Estimates, from a fitted model

For each compound: ML-estimated fundamental band gap [eV]; ML-estimated static dielectric constant ε(0); ML-estimated average volume per atom [Å³]; ML-estimated Debye θ [K]
RbBr₃ is 2.4 6.3 35 112
CsBiP2S6 (P21) is 2.3 15 26 185
CdSc₂S₂.₇Te₁.₃ is 1.6 15 25 248
MgS₀.₄Se₀.₆ is 4.6 15 19.5 410
KCoNiBBr2O3 is 3.4 5.5 19.3 238
Pd₀.₅Pt₀.₅H₆N₂Cl₂ is 2.3 5.0 11.8 251
Cs₃Bi₁.₀₂Sb₀.₉₈Br₉ is 2.4 14 39 126
Sr2N0.92As0.08H is 1.7 16 20 314
Cs₂HfF₄Br₂ is 6.0 7.0 26 159
KCuSiS₃ is 2.9 8 22 272
AgSbIn₂S₆ is 1.7 32 23 217
Zn7P4H2Se2O22 is 4.9 9 11.6 406
AlAgHg2O4 is 2.2 10 14.3 210
PtCeS₃ is 0.8 18 21 265
GaN₀.₉₁Sb₀.₀₉ (P6₃mc) is 1.9 11 12.6 552
RbHg0.02Cd0.98Cl3 is 5.1 10 27 199
Rb₅SiO₄(OH) is 4.4 8 19.1 221
SiHfS4 is 2.9 11 22 290
Pd₃Lu₄S₉ is 1.2 14 21 242
BiZnPO (P4/nmm) is 0.68 25 19.2 204
In₀.₉₇Ga₀.₀₁As₀.₉₉P₀.₀₃ is 0.45 15 28 246
K2Sm6Mg3Sn2S17 is 2.3 14 24 266
EuMn₀.₀₆Cd₀.₉₄SnS₄ is 2.2 12 25 224
Al₂GeBr₂ (R-3m) is 1.8 10 27 204
Rb7YAu6O3 is 1.5 11 29 141
H₂BaTa₂O₇ is 3.9 48 12.3 371
CsPb₀.₄₈Sn₀.₅₂I₃ is 1.3 27 46 114
Li₀.₉₅Ni₀.₀₅CdP is 1.2 17 18.5 345
KClO₂F₂ is 6.7 5.5 17.0 206
NaSi₂As₃ is 1.6 14 23 252
CuSr(MoO₄)₂ (P2₁/c) is 2.2 10 14.6 338
AlN₀.₉₇O₀.₀₃ is 6.1 9 10.4 948